Estimates, from a fitted model

# ML-estimated lattice thermal conductivity κ_L [W/mK]; ML-estimated room-temperature thermal conductivity [W/(m K)]; ML-estimated modulus of rigidity [GPa]; ML-estimated enthalpy of formation [eV/atom]
RuGe₀.₅Sb₂Te₀.₅ = 2.0 2.23 47.8 -0.25
Ce₃EuCd₂As₅ = 1.4 1.43 33.5 -1.17
CuLiIrO = 6.0 20.0 59 -0.92
YbSn1.14Ni3.86Al8 = 4.2 21.4 67 -0.52
TaZnPb = 2.5 8.9 44.5 0.05
BaV₂Te = 4.8 3.52 29.4 -0.66
CaCu₄Te₄Ir₂Pb₂ = 0.9 0.71 25.1 -0.37
FeSZr = 14 8.2 85 -1.06